Q: What does ML-r2SCAN+rVV10 give for the (11-2) surface of CsLiMoO4 [P21/c]?
A: The surface energy is 0.4 J/m^2.

Q: What does ML-DFT-r2SCAN give for HfTi2Zr9 [P4/mmm]?
A: The plasma frequency is 3.7 eV.

Q: What does ML-r2SCAN, quasi-harmonic to first order give for V3Sb4As2O18 [No. 143]?
A: The α_V/3 at 300 K (r2SCAN) is 6 10⁻⁶/K.

Q: What does ML-r2SCAN+rVV10 give for CdSb6O8I4 [P4/m]?
A: The estimated band gap is 1.8 eV.

Q: What does ML-r2SCAN+rVV10 with HSE06 band edges give for the monoclinic TiS3(10-1)/rhombohedral KPrS2(10-14) heterointerface (remark: 4f levels left out)?
A: The valence band offset E_v(TiS3) − E_v(KPrS2) is 0.4 eV.

Q: What does ML-r2SCAN+rVV10 give for CuCdPCl [P2/m]?
A: The estimated band gap is 0.0 eV.

Task: estimate the ML-DFT-r2SCAN result for a (111) slab of Pt2Al3Ti [No. 10].
Answer: surface energy 1.5 J/m^2

Q: What does ML-r2SCAN+rVV10 give for ordered Sr0.125Ca0.875Nd2Se4 [No. 10] (remark: without LO-TO splitting)?
A: The highest Γ-point phonon frequency is 232 cm^-1.

Task: estimate the ML-DFT-r2SCAN result for C2H5AgN2O5 [No. 14].
Answer: ε_inf 2.9

Q: What does ML-r2SCAN+rVV10 give for amorphous indium-germanium-silicon-tellurium (4 at.% In, 10 at.% Ge, 25 at.% Si and 61 at.% Te) (remark: a learned potential made the glass)?
A: The Young's modulus of elasticity is 20 GPa.

Q: What does ML-DFT-r2SCAN give for a (111) slab of LiCN [No. 63]?
A: The valence band maximum below the vacuum level is 5.3 eV.

Q: What does ML-DFT-r2SCAN give for InAlP2(110) contacted by Ru?
A: The energy per unit interface area is 1.0 J/m^2.